Surrogate-model predictions

C (Fd-3m), diffusing Cr interstitials with charge 0, diamond-cubic by surrogate r2SCAN → migration energy 2.64 eV
quartz-type GeO2, interstitial Co atom, q = 0 by ML-r2SCAN → activation energy for migration 0.4 eV
InGaAs2 (P-4m2), +3 state of interstitial Co atoms, ordered zinc-blende by ML-predicted HSE06 → energy barrier for diffusion (excluding formation) 0.86 eV
La2O3 (P-3m1), As on the O site paired with a O vacancy carrying total charge +1, hexagonal by surrogate r2SCAN → migration barrier 1.93 eV